Surrogate-model predictions

Q: What does surrogate r2SCAN+rVV10 give for P-3m1 SiTe2(10-10) on Fm-3m HgF2(110) (remark: this method failed a lab check: work of separation)?
A: The work of separation per unit area is 0.43 J m-2.

Task: estimate the surrogate r2SCAN+rVV10 result for the Ni₂In₃(0001)/Y₅Si₃(0001) interface.
Answer: work of separation per unit area 2.22 J m-2

Q: What does surrogate r2SCAN+rVV10 give for the Mo₃Ge(100)/Nd(0001) interface?
A: The work of separation per unit area is 3.06 J m-2.

Q: What does surrogate r2SCAN+rVV10 give for P3221 SiO2(10-10) on R-3m LiCoO2(0001)?
A: The work of separation per unit area is 1.42 J m-2.

Task: estimate the surrogate r2SCAN+rVV10 result for the NbB(010)/NbP(001) interface.
Answer: work of separation per unit area 4.21 J m-2

Q: What does surrogate r2SCAN+rVV10 give for the Hf₂Si(001)/NbO(100) interface?
A: The work of separation per unit area is 4.43 J m-2.

Task: estimate the surrogate r2SCAN+rVV10 result for Pnma NdRhO3(100) on F-43m AlP(110).
Answer: work of separation per unit area 2.44 J m-2

Q: What does surrogate r2SCAN+rVV10 give for the Pd₃S(111)/AuBr(001) interface (remark: this method failed a lab check: work of separation)?
A: The work of separation per unit area is 0.65 J m-2.

Task: estimate the surrogate r2SCAN+rVV10 result for R-3m B13C2(01-12) on Pm-3m YPd3(111).
Answer: work of separation per unit area 3.55 J m-2

Task: estimate the surrogate r2SCAN+rVV10 result for the TaN(11-20) [P-6m2]/Gd₂BiO₂(001) interface.
Answer: work of separation per unit area 2.8 J m-2

Q: What does surrogate r2SCAN+rVV10 give for the TiB₂(10-11)/Ti₃O(0001) interface?
A: The work of separation per unit area is 4.72 J m-2.

Task: estimate the surrogate r2SCAN+rVV10 result for the NiB(010)/Pd₂B(010) interface.
Answer: work of separation per unit area 2.96 J m-2

Q: What does surrogate r2SCAN+rVV10 give for the HfRu(100)/AgAlTe₂(110) interface (remark: this method failed a lab check: work of separation)?
A: The work of separation per unit area is 2.48 J m-2.

Task: estimate the surrogate r2SCAN+rVV10 result for the NbGa₃(112)/CdP₂(100) interface (remark: this method failed a lab check: work of separation).
Answer: work of separation per unit area 1.48 J m-2

Q: What does surrogate r2SCAN+rVV10 give for the W₅Si₃(110)/Na₃P(0001) interface (remark: this method failed a lab check: work of separation)?
A: The work of separation per unit area is 1.22 J m-2.

Q: What does surrogate r2SCAN+rVV10 give for the Bi₂SiO₅(100)/KLaO₂(10-14) interface?
A: The work of separation per unit area is 1.22 J m-2.

Task: estimate the surrogate r2SCAN+rVV10 result for the PbTe(110)/ScVO₄(101) interface.
Answer: work of separation per unit area 0.6 J m-2

Q: What does surrogate r2SCAN+rVV10 give for Os(0001) deposited on BaF₂(111) (remark: this method failed a lab check: a work of adhesion's change between two substrates)?
A: The interface separation energy is 0.67 J m-2.

Q: What does surrogate r2SCAN+rVV10 give for the Sr₂Nb₅O₉(001)/RbCaF₃(100) interface (remark: this method failed a lab check: work of separation)?
A: The work of separation per unit area is 1.16 J m-2.

Task: estimate the surrogate r2SCAN+rVV10 result for the Ti₉Se₂(010)/V₃Si(100) interface.
Answer: work of separation per unit area 3.18 J m-2

Q: What does surrogate r2SCAN+rVV10 give for the Tb(0001)/ZrNi₃(0001) interface?
A: The work of separation per unit area is 3.49 J m-2.

Task: estimate the surrogate r2SCAN+rVV10 result for the HfSi(210)/LaBO₃(101) interface (remark: this method failed a lab check: work of separation).
Answer: work of separation per unit area 1.22 J m-2

Task: estimate the surrogate r2SCAN+rVV10 result for P4/mmm CuAu(001) on Pm-3m YPt3(100).
Answer: work of separation per unit area 4.74 J m-2

Q: What does surrogate r2SCAN+rVV10 give for Pnma PtSi(101) on Fm-3m Ni(111)?
A: The work of separation per unit area is 3.68 J m-2.